These calculated values have been blurred a little, so none is exact

When interstitial H next to interstitial O in ferroelectric orthorhombic HfO2 is calculated with approximate HSE06, the binding energy (positive if they attract) (between neutral defects) is 2.87 eV.